CsRbFe2S4O16 (P2/c) | ML-r2SCAN+U and HSE06 | low-frequency dielectric constant 7.6